Estimates from a network trained on simulations for known or invented materials

ML-r2SCAN run on CeCdP₂O₈ (P1, no. 1) finished: effective mass (holes) = 4.6 mₑ